Neural-network predictions for known or invented materials (not first-principles results):

1. Ba5Co3Pt2Sc5 in R-3, no. 148: ML-r²SCAN minimum plasma frequency 1.18 eV